# Values estimated by a neural network for known or invented materials (not first-principles results)

ML-r²SCAN run on zirconium ruthenium antimonide Zr5RuSb3 [P63/mcm], (10-12) surface plane finished: surface energy = 1.2 J/m2